Surrogate-model predictions

Q: What does surrogate r2SCAN+rVV10 give for the R-3m Ti<sub>5</sub>Al<sub>2</sub>C<sub>3</sub>(0001)/P4<sub>2</sub>/mnm GeO<sub>2</sub>(101) interface (remark: this method failed a lab check: work of separation)?
A: The ideal work of separation is 5.59 J/m2.

Q: What does surrogate r2SCAN+rVV10 give for the P6<sub>3</sub>/m Nb<sub>3</sub>Te<sub>4</sub>(10-10)/Fm-3m NbN(100) interface?
A: The ideal work of separation is 1.43 J/m2.

Task: estimate the surrogate r2SCAN+rVV10 result for the interface between TiN(001) and TeO<sub>2</sub>(101) (remark: this method failed a lab check: a work of adhesion's change between two substrates).
Answer: ideal work of separation 0.82 J/m2

Q: What does surrogate r2SCAN+rVV10 give for the R-3m B<sub>6</sub>P(0001)/Pn-3m Cu<sub>2</sub>O(111) interface?
A: The ideal work of separation is 2.88 J/m2.

Task: estimate the surrogate r2SCAN+rVV10 result for the P2<sub>1</sub>/m MoTe<sub>2</sub>(001)/F-43m AgI(111)B interface (remark: this method failed a lab check: work of separation).
Answer: ideal work of separation 0.23 J/m2

Task: estimate the surrogate r2SCAN+rVV10 result for the Cmcm FeAl<sub>6</sub>(100)/P6<sub>3</sub>/mmc Cr<sub>2</sub>AlC(10-10) interface.
Answer: ideal work of separation 2.13 J/m2

Task: estimate the surrogate r2SCAN+rVV10 result for I4/mmm Na2HgO2(110) on R-3m RbPrSe2(10-14).
Answer: ideal work of separation 0.58 J/m2

Q: What does surrogate r2SCAN+rVV10 give for the I4/mmm Gd<sub>2</sub>BiO<sub>2</sub>(101)/I4/mmm TiGa<sub>3</sub>(112) interface?
A: The ideal work of separation is 1.36 J/m2.

Q: What does surrogate r2SCAN+rVV10 give for the interface between V(110) and LaInO<sub>3</sub>(010) (remark: this method failed a lab check: a work of adhesion's change between two substrates)?
A: The ideal work of separation is 3.91 J/m2.

Task: estimate the surrogate r2SCAN+rVV10 result for the Fd-3m LaPt<sub>2</sub>(100)/Pnma GdScO<sub>3</sub>(001) interface (remark: this method failed a lab check: work of separation).
Answer: ideal work of separation 1.89 J/m2

Task: estimate the surrogate r2SCAN+rVV10 result for Fd-3m ZnAl2O4(100) on Pm-3m ScF3(100).
Answer: ideal work of separation 2.49 J/m2

Q: What does surrogate r2SCAN+rVV10 give for the Pm-3m ScRh<sub>3</sub>(100)/Cmcm AgCuS(010) interface (remark: this method failed a lab check: work of separation)?
A: The ideal work of separation is 3.05 J/m2.

Q: What does surrogate r2SCAN+rVV10 give for the Cc Cu<sub>2</sub>GeS<sub>3</sub>(010)/F-43m ScNiBi(110) interface?
A: The ideal work of separation is 1.72 J/m2.

Q: What does surrogate r2SCAN+rVV10 give for the C2/c Cu<sub>6</sub>Sn<sub>5</sub>(001)/Fm-3m CoSi<sub>2</sub>(110) interface?
A: The ideal work of separation is 2.38 J/m2.

Q: What does surrogate r2SCAN+rVV10 give for the P6<sub>3</sub>22 Ni<sub>3</sub>N(0001)/Pnma ZrPtGe(001) interface?
A: The ideal work of separation is 4 J/m2.

Task: estimate the surrogate r2SCAN+rVV10 result for the Fm-3m TaN(100)/I4/mcm Zr<sub>2</sub>Ni(110) interface.
Answer: ideal work of separation 3.26 J/m2